Surrogate-model predictions

Compound	Symmetry	Case	Method	Remark	Result
wurtzite ZnO	P63mc	N on O's site next to Zr on Zn's site	ML-predicted HSE06	shallow levels aren't counted	trap level E_t − E_v (+2/+1) 0.06 eV
zinc-blende BN	-	Ni_B-Clᵢ	surrogate HSE06	shallow levels aren't counted	trap level E_t − E_v (-2/-3) 5.78 eV
monoclinic ZrO₂	-	Ga_O-La_Zr	ML-estimated HSE06	shallow levels aren't counted	acceptor ionization energy (0/-1) 3.18 eV
4H-SiC	P63mc	P on C's site next to a vacancy of C	estimated HSE06	shallow levels aren't counted	acceptor ionization energy (0/-1) 2.23 eV
baddeleyite-type HfO₂	-	Ni_Hf-Naᵢ	ML-estimated HSE06	shallow levels aren't counted	trap level E_t − E_v (-1/-2) 4.76 eV
zinc-blende SiGe	-	Pt_Si-Sn_Ge, an ordered alloy	ML-predicted HSE06	shallow levels aren't counted	trap level E_t − E_v (+1/0) 0.12 eV
ZnTe	F-43m	interstitial Cr next to interstitial Na	ML-estimated HSE06	shallow levels aren't counted	trap level E_t − E_v (+2/+1) 0.55 eV
Hf1 O4 Zr1	Pc	Ge_Hf-Sc_Hf, an ordered alloy	surrogate HSE06	shallow levels aren't counted	acceptor ionization energy (0/-1) 0.92 eV
β-Si₃N₄	P6₃/m	Y_Si-Y_Si	ML-predicted HSE06	shallow levels aren't counted	trap level E_t − E_v (-1/-2) 1.71 eV
C	Fd3̄m	Cuᵢ-Cuᵢ	ML-estimated HSE06	shallow levels aren't counted	trap level E_t − E_v (+1/0) 2.27 eV
rhombohedral LaAlO₃	-	As_O-W_Al	estimated HSE06	shallow levels aren't counted	trap level E_t − E_v (+4/+2) 1.64 eV
α-Al₂O₃	R3̄c	C_O-Sc_Al	ML-predicted HSE06	shallow levels aren't counted	trap level E_t − E_v (+6/+4) 1.01 eV
Mg1 O1	Fm3̄m	C_O-Y_Mg	ML-estimated HSE06	shallow levels aren't counted	trap level E_t − E_v (+3/+2) 1.74 eV
2H-MoS₂	P6₃/mmc	Be_Mo-Ta_Mo	estimated HSE06	shallow levels aren't counted	trap level E_t − E_v (-1/-2) 0.76 eV
α-CaF₂	-	C_F-Niᵢ	estimated HSE06	shallow levels aren't counted	acceptor ionization energy (0/-1) 5.99 eV
wurtzite GaN	P63mc	Nb on Ga's site next to Si on N's site	estimated HSE06	shallow levels aren't counted	acceptor ionization energy (0/-1) 3.17 eV
zinc-blende GaAs	F-43m	Cu on Ga's site next to Na on Ga's site	ML-HSE06	shallow levels aren't counted	acceptor ionization energy (0/-1) 0.22 eV
InGaZnO4	P2/m	B on Zn's site next to a vacancy of Zn, an ordered alloy	ML-predicted HSE06	shallow levels aren't counted	trap level E_t − E_v (+2/-1) 0.94 eV
hexagonal La₂O₃	-	V_O-Liᵢ	estimated HSE06	shallow levels aren't counted	trap level E_t − E_v (+2/+1) 3.7 eV
diamond cubic Si	Fd3̄m	Cᵢ-Naᵢ	ML-HSE06	shallow levels aren't counted	acceptor ionization energy (0/-1) 1.09 eV
cubic BAs	F-43m	Ga on B's site next to N on As's site	surrogate HSE06	shallow levels aren't counted	acceptor ionization energy (0/-1) 1.65 eV
c-In₂O₃	-	Sn_In-Te_O	surrogate HSE06	shallow levels aren't counted	trap level E_t − E_v (+3/+1) 0.91 eV
rutile SnO2	P42/mnm	Ni on Sn's site next to interstitial Li	estimated HSE06	shallow levels aren't counted	acceptor ionization energy (0/-1) 1.3 eV
wurtzite AlN	P63mc	As on N's site next to Sn on Al's site	ML-HSE06	shallow levels aren't counted	trap level E_t − E_v (+4/+3) 0.04 eV